## tetragonal CaHCl(001)/tetragonal CuInS₂(101) interface
ML-r²SCAN+rVV10 results
remark: this method failed a lab check
work of separation: 0.2 J/m²

## R3c Ag3AsS3(11-20) on Pnma Ca2Si(001)
ML-r²SCAN+rVV10 results
remark: this method failed a lab check
work of separation: 1.8 J/m²

## hexagonal Ti₃AlC₂(0001)/cubic TiRu(110) interface
ML-r²SCAN+rVV10 results
remark: this method failed a lab check
work of separation: 4.8 J/m²

## cubic ZrN(100)/orthorhombic MgGeN₂(100) interface
ML-r²SCAN+rVV10 results
remark: this method failed a lab check
work of separation: 2.1 J/m²

## trigonal GeO₂(101̄1)/cubic AgSbF₆(100) interface
ML-r²SCAN+rVV10 results
remark: this method failed a lab check
work of separation: 0.8 J/m²

## hexagonal Dy(0001)/orthorhombic YAlO₃(100) interface, lattice match 2
ML-r²SCAN+rVV10 results
remark: this method failed a lab check
work of separation: 2.0 J/m²

## tetragonal Ti₅Te₄(100)/tetragonal TmOI(001) interface
ML-r²SCAN+rVV10 results
remark: this method failed a lab check
work of separation: 0.1 J/m²

## orthorhombic GeF₂(011)/orthorhombic Sr₃GeO(100) interface
ML-r²SCAN+rVV10 results
remark: this method failed a lab check
work of separation: 1.9 J/m²

## tetragonal CoGa₃(111)/monoclinic As₂Te₃(001) interface
ML-r²SCAN+rVV10 results
remark: this method failed a lab check
work of separation: 1.2 J/m²

## trigonal Ti₂O(011̄1)/hexagonal Nb₃Te₄(101̄0) interface, lattice match 2
ML-r²SCAN+rVV10 results
remark: this method failed a lab check
work of separation: 1.8 J/m²

## P-62m CaP(10-10) on Pnma Ca2Ge(001)
ML-r²SCAN+rVV10 results
remark: this method failed a lab check
work of separation: 1.5 J/m²

## trigonal CaO₂H₂(0001)/cubic CaO(100) interface
ML-r²SCAN+rVV10 results
remark: this method failed a lab check
work of separation: 0.7 J/m²